Estimated by a model fitted to DFT

Within estimated HSE06, Y on Be's site next to interstitial N in wurtzite BeO in P63mc (remark: shallow levels aren't counted) is found to have a trap level Et − Ev (+/2+) of 1.94 eV.

Hf-vacancy-assisted migration of Hf-site In in hafnium oxide in P21/c, monoclinic (monoclinic, net charge -5) was studied in ML-estimated HSE06, where its migration barrier equals 2.4 eV.

A defect pair of Be on the In site and an In monovacancy in bixbyite indium oxide was studied in ML-HSE06, where its Eb (energy released on pairing) for EF at the CBM equals -0.75 eV.

Within ML-HSE06, Be on Zr's site next to interstitial N in HfZrO4 in Pc (an ordered alloy) is found to have an Eb (energy released on pairing) for neutral pair from neutral constituents of 4.47 eV.

A defect pair of B on the W site and a Se monovacancy in 2H-tungsten diselenide was studied in estimated HSE06, where its Eb (energy released on pairing) for (B_W–V_Se)⁺ formed from B_W⁰ + V_Se⁰ + h⁺ equals 1.14 eV.

Si-vacancy-assisted migration of Si-site Ti in silicon carbide in F-43m, cubic (3C, net charge 0) was studied in ML-estimated r²SCAN, where its migration barrier equals 5.26 eV.

Within estimated HSE06, a defect pair of F on the N site and an interstitial Co atom in hexagonal gallium nitride is found to have an Eb (energy released on pairing) for neutral pair from neutral constituents of 0.84 eV.

Mg on Ga's site next to P on O's site in beta-Ga2O3 in C2/m was studied in ML-HSE06, where its Eb (energy released on pairing) for (Mg_Ga–P_O)⁰ formed from Mg_Ga⁻ + P_O⁺ equals 0.2 eV.

Within estimated HSE06, a defect pair of Cl on the O site and an O antisite on the Sn site in rutile tin dioxide (remark: shallow levels aren't counted) is found to have a trap level Et − Ev (+/2+) of 0.6 eV.

As on Ge's site next to interstitial Li in diamond-cubic Ge in Fd-3m was studied in ML-HSE06 (remark: shallow levels aren't counted), where its trap level Et − Ev (0/2+) equals 0.56 eV.

Within surrogate HSE06, interstitial Cr next to interstitial F in α-quartz SiO2 in P3221 is found to have an Eb (energy released on pairing) for EF at midgap of 1.58 eV.

Ta diffusing interstitially in calcium fluoride in Fm-3m, cubic (fluorite-type, doubly positive) was studied in estimated r²SCAN, where its migration barrier equals 2.46 eV.

A defect pair of substitutional C and substitutional P in diamond cubic silicon in Fd-3m, cubic was studied in estimated HSE06 (remark: shallow levels aren't counted), where its acceptor ionization energy (-/0) equals 0.89 eV.

A defect pair of Ge on the Al site and Te on the N site in wurtzite aluminum nitride in P63mc, hexagonal was studied in estimated HSE06, where its Eb (energy released on pairing) for EF at the VBM equals -1.17 eV.

A defect pair of Be on the Zr site and Hf on the Zr site in m-zirconia was studied in ML-HSE06 (remark: shallow levels aren't counted), where its trap level Et − Ev (2-/0) equals 1.41 eV.

P diffusing interstitially in molybdenum disulfide in P63/mmc, hexagonal (bulk 2H, net charge 0) was studied in surrogate r²SCAN, where its migration barrier equals 0.88 eV.

Within ML-HSE06, a defect pair of a B monovacancy and an interstitial Fe atom in boron nitride in F-43m, cubic is found to have an Eb (energy released on pairing) for neutral pair from neutral constituents of 7.05 eV.

A defect pair of an interstitial C atom and an interstitial Li atom in zinc-blende gallium arsenide was studied in estimated HSE06, where its Eb (energy released on pairing) for (C_i–Li_i)⁻ formed from C_i⁻ + Li_i⁺ + e⁻ equals 0.85 eV.

Within surrogate HSE06, a defect pair of Sc on the Al site and Ti on the Al site in corundum (alumina) is found to have an Eb (energy released on pairing) for neutral pair from neutral constituents of 0.13 eV.

A defect pair of Br on the Te site and a Te monovacancy in zinc-blende cadmium telluride in F-43m, cubic was studied in surrogate HSE06, where its Eb (energy released on pairing) for neutral pair from neutral constituents equals 0.28 eV.

A defect pair of C on the N site and C on the N site in beta-silicon nitride in P63/m, hexagonal was studied in surrogate HSE06 (remark: shallow levels aren't counted), where its trap depth Ec − Et (2-/-) equals 2.76 eV.